Approximate values from a learned model (not calculations):

Compound & Symmetry & Case & Theory & Remark & Result \\
\hline
AgCd2InS4 & Cm & neutral vacancy on the S sublattice (V_S), S-rich & ML-HSE06 & - & defect formation energy 1.69 eV \\
AlSF & P3m1 & at 300 K & ML-r2SCAN+rVV10 & - & isotopically pure lattice thermal conductivity 16.0 W/(m K) \\
Cs12Al2ZnAgSb7 & P21 & substitutional Si impurity at the Sb site (Si_Sb) & ML-r2SCAN with HSE06 band edges & further charges may be stable & transition level above valence band (0/-1) 0.83 eV \\
Sc3S4 & Immm & - & ML-PBEsol & - & bulk modulus 82 GPa \\
In2AlP3(010) slab & Imm2 & - & ML-r2SCAN & - & ionization energy 5.52 eV \\
WSb2O6(010) slab & C2/m & from the bulk band edges & ML-HSE06 & - & ionization energy 6.68 eV \\
Sc2CoB2Pt2C3 & Cm & - & ML-r2SCAN & - & plasma frequency 3.12 eV \\
Li14Cd2O9 & P-3 & Li antisite on the Cd site (Li_Cd) & ML-r2SCAN with HSE06 band edges & further charges may be stable & transition level above valence band (0/-1) 1.38 eV \\
Sc4RhSb(100) slab & P21/m & - & ML-r2SCAN & - & surface energy 1.06 J/m2 \\
Au (111)/ZnWO4 (010) interface & - & - & ML-r2SCAN+rVV10 & this method failed a lab check & work of separation 0.60 J/m² \\
junction between Ga0.4375In0.5625As and Zn0.4375Cd0.1875Mg0.375S0.375Se0.625, strained to CdSe (001) & - & - & ML-HSE06 with spin–orbit coupling & this method failed a lab check & electron barrier from the first layer into the second 0.77 eV \\
Zr5Si3/Ga2AsP (110) Schottky contact & - & - & ML-r2SCAN & - & interface energy 0.25 J/m² \\
C10H20O7 & Fmm2 & - & ML-r2SCAN+rVV10 & without LO-TO splitting & top optical phonon 3185 cm-1 \\
CuAu(101) on HfSiO4(101) (zircon structure) & - & - & ML-r2SCAN+rVV10 & this method failed a lab check & work of separation 1.01 J/m² \\
Y15Ta6GaSi6P2 & R3m & - & ML-r2SCAN & - & plasma frequency 1.50 eV \\
TiCuSiSb & P4/nmm & (111) surface & ML-r2SCAN & - & work function 4.45 eV \\
Gd2MgS4(111) slab & Fd-3m & - & ML-r2SCAN & - & surface energy 0.77 J/m2 \\
Te10Pt5Sb & P4/nbm & - & ML-r2SCAN & - & shear modulus 23.6 GPa \\
a-Se0.58As0.29Te0.07Ga0.06 & - & - & an ML model of a learned potential & - & density 4.44 g/cm³ \\
ordered Mg0.75Zn0.25Pt(105) slab & I4/mmm & - & ML-r2SCAN & - & surface energy 1.63 J/m2 \\
Al2Sc5Ga2Te6 & Pmm2 & - & ML-PBEsol & - & predicted band gap 0.00 eV \\
GeTe & P21/m & at 300 K & ML-r2SCAN+rVV10 & - & isotopically pure lattice thermal conductivity 2.69 W/(m K) \\
YAg3Zn8 & P3m1 & - & ML-r2SCAN & - & predicted band gap 0.00 eV \\
RbNdO2 (0001) [R-3m]/Rb2HgO2 (001) [I4/mmm] junction, lattice match 2 & - & - & ML-r2SCAN+rVV10 with HSE06 band edges & 4f levels left out & valence offset (film less substrate) 0.88 eV \\
MgZr2Co2 & P4/mbm & - & ML-r2SCAN & - & plasma frequency 2.37 eV \\
a-Sb0.71S0.29 & - & - & ML-r2SCAN+rVV10 & a learned potential made the glass & Young's modulus 27.5 GPa \\
junction between β-Al1.25In0.5Ga0.25O3 and β-Ga2O3, strained to β-AlIn0.5Ga0.5O3 (010) & - & - & an ML model of a dielectric-dependent hybrid with spin–orbit coupling & this method failed a lab check & electron barrier from the first layer into the second -0.44 eV \\
GaAs0.4375P0.5625/AlAs on AlAs0.75Sb0.25(001) & - & - & ML-HSE06 with spin–orbit coupling & this method failed a lab check & hole barrier from the first layer into the second 0.48 eV \\
junction between NaNbO3 and KSbO3, strained to SrTiO3 (001) & - & - & an ML model of a dielectric-dependent hybrid with spin–orbit coupling & this method failed a lab check & hole barrier from the first layer into the second 0.25 eV \\
Re(0001) on BeO(10−10) (wurtzite structure) & - & - & ML-r2SCAN+rVV10 with HSE06 band edges & - & electron barrier 5.35 eV \\
β-Al0.25In0.5Ga1.25O3/β-AlGaO3 on β-In0.25Ga1.75O3(010) & - & - & an ML model of a dielectric-dependent hybrid with spin–orbit coupling & this method failed a lab check & hole barrier from the first layer into the second 0.10 eV \\
TiCl (titanium monochloride) & Fm-3m & - & ML-PBEsol & - & phonon-limited resistivity at 300 K 66 μΩ cm \\